crystal	symmetry	case	method	surface formation energy [J m-2]
rhombohedral Bi$_{4}$Te$_{3}$S$_{3}$	R3m, No. 160	(11-20) surface plane	ML-r2SCAN+rVV10	0.6
monoclinic ScSi$_{3}$N$_{5}$	Pm, No. 6	(1 0 -1) surface plane	ML-DFT-r2SCAN	1.9
F3Mn2S2	C2/m	(001) surface	ML-DFT-r2SCAN	0.1
tetragonal Ta$_{6}$CrRh	I4/mmm, No. 139	(1 0 1) surface plane	ML-DFT-r2SCAN	3.0
tetragonal Be$_{2}$Ge$_{9}$Te$_{20}$	P-42m, No. 111	(1 1 0) surface plane	ML-DFT-r2SCAN	0.2
monoclinic ZrTi$_{2}$Nb$_{2}$	P2/c, No. 13	(0 1 0) surface plane	ML-DFT-r2SCAN	1.9
BaUO4	R-3m	(01-12) surface	ML-r2SCAN+rVV10	0.8
triclinic AgNi(SFe$_{4}$)$_{2}$	P-1, No. 2	(1 -2 0) surface plane	ML-DFT-r2SCAN	1.3
orthorhombic TaV$_{6}$Ru$_{5}$	Immm, No. 71	(0 1 0) surface plane	ML-r2SCAN+rVV10	3.0
Zr6Sc2Zn3CuRe9Au	P4mm	(100) surface	ML-DFT-r2SCAN	2.2
tetragonal Sc$_{4}$Zn$_{2}$O	I4/mmm, No. 139	(0 0 1) surface plane	ML-r2SCAN+rVV10	1.3
hexagonal YHf$_{2}$Ni$_{2}$	P-6m2, No. 187	(20-21) surface plane	ML-DFT-r2SCAN	1.7
Nb6Tc7Ti	R-3	(41-50) surface	ML-DFT-r2SCAN	3.1
tetragonal Nb$_{2}$Tl	I4/mcm, No. 140	(3 3 2) surface plane	ML-DFT-r2SCAN	1.5
tetragonal Mn$_{4}$Fe$_{2}$Zn$_{3}$	I4/mmm, No. 139	(1 0 9) surface plane	ML-DFT-r2SCAN	1.6
CaY3CuF3GaSi3	P63/mmc	(0001) surface	ML-DFT-r2SCAN	0.8
orthorhombic YAlN$_{2}$	Pna2$_{1}$, No. 33	(0 1 0) surface plane	ML-r2SCAN+rVV10	1.7
orthorhombic Nb$_{7}$WAs$_{16}$	P222, No. 16	(3 1 1) surface plane	ML-DFT-r2SCAN	1.2
monoclinic HfSn$_{2}$O$_{6}$	P2$_{1}$/c, No. 14	(0 1 0) surface plane	ML-r2SCAN+rVV10	1.7
Cs4Zn2Mg2In2Se5S3	C2	(010) surface	ML-DFT-r2SCAN	0.3
Mo2Pd	I4/mcm	(312) surface	ML-DFT-r2SCAN	2.4
cubic Fe$_{7}$Al	Fm-3m, No. 225	(1 1 1) surface plane	ML-DFT-r2SCAN	2.4
hexagonal Nb$_{3}$V$_{2}$Si$_{3}$	P6$_{3}$/mcm, No. 193	(11-22) surface plane	ML-DFT-r2SCAN	2.4
tetragonal Zn$_{2}$InTaN$_{4}$	I-42m, No. 121	(1 0 0) surface plane	ML-r2SCAN+rVV10	2.2